MoTe₂ monolayer/VTe₂ interface by ML-r2SCAN+rVV10 => unrelaxed work of separation 0.3 J/m²
LiVHP₃O₁₀ (Pca2₁, No. 29) by ML-r2SCAN+U and HSE06 => static dielectric constant 6.2
WS₂ (0001)/BaMoO₃ (110) junction by ML-r2SCAN+rVV10 (remark: this method failed a lab check) => work of separation 0.5 J/m²
GaN/In₀.₂₅Ga₀.₇₅As₀.₅P₀.₅ heterostructure (substrate: GaAs₀.₅₆₂₅P₀.₄₃₇₅(110)) by ML-HSE06 + SOC (remark: this method failed a lab check) => hole barrier from the first layer into the second -0.7 eV
As₄SeS₂ (Pnma, No. 62), Se vacancy (V(Se)) diffusion, ion charge: 2, path: the easiest by ML-HSE06 on a learned potential's paths => migration barrier 0.9 eV
Ba2HgAs2 (Ibam), interstitial Zn by an ML model of the study of a defect (r2SCAN, against HSE06's band edges) (remark: further charges may be stable) => defect's formation energy in mid-gap, under the growth that favours it 1.4 eV
Ba(ClO4)2 (Pa-3), carriers: electrons by ML-HSE06 with spin-orbit coupling where it matters, over all directions => mean electron effective mass 0.6 m_e
Ge₅As₆O₂₅ (R3, No. 146) by ML-r2SCAN => electronic permittivity by r2SCAN 3.0
AlGaN₂ (0001̄)/LaIr₂ interface by ML-r2SCAN with HSE06 band edges (remark: this method failed a lab check) => electron barrier 2.4 eV
a-Co₀.₇₈Ta₀.₀₈P₀.₁₄ by ML-r2SCAN (remark: a learned potential made the glass) => formation energy -0.1 eV/atom
Hf₂IrAl₃ (R3̄m, No. 166) by ML-r2SCAN => shear modulus 106 GPa
InP₀.₁₂₅As₀.₈₇₅/Al₀.₄₃₇₅In₀.₅₆₂₅P heterostructure (substrate: GaAs(110)) by ML-HSE06 + SOC (remark: this method failed a lab check) => hole barrier from the first layer into the second 1.0 eV
Fe₇CrW₁₂O₄₈ (R3, No. 146) by ML-r2SCAN+U => estimated band gap 2.4 eV
La2PdZn3 (Pmm2), Pd and Zn on each other's sites, charge: 0 by ML-r2SCAN => energy to exchange two nearby atoms 0.1 eV
Ta₃Pt₂Se₁₁ (Cmc2₁, No. 36) by ML-r2SCAN+rVV10 => bulk modulus 37 GPa
P21/m TaSe3(001) on P-3m1 ZrS2(0001) by ML-r2SCAN+rVV10 (remark: this method failed a lab check) => work of separation 0.2 J/m²
Cu₆AlGe (P6̄m2, No. 187) by ML-r2SCAN => bulk modulus 149 GPa
Fm-3m ScSe(100) on Fm-3m BaO(100) by ML-r2SCAN+rVV10 with HSE06 band edges (remark: this method failed a lab check) => electron barrier -0.1 eV
RuIrTaSe6 (Pnma) by ML-r2SCAN and r2SCAN+rVV10 => static dielectric constant 17
Si₂N₃H (P6₃/m, No. 176) by ML-HSE06 => estimated band gap 6.2 eV
Co₂ZrGa (Immm, No. 71) by ML-HSE06 => estimated band gap 0.0 eV
AlAs/Al0.4375Ga0.5625As on Sn(110) by ML-HSE06 + SOC (remark: this method failed a lab check) => hole barrier from the first layer into the second -0.3 eV
NbI₂Te₃ bilayer by ML-r2SCAN+rVV10 (remark: this method failed a lab check) => work of separation 0.26 J/m²
Y₂Mn₁₅Ni₄Ag (Amm2, No. 38) by ML-PBEsol => phonon-limited resistivity at 300 K 169 μΩ cm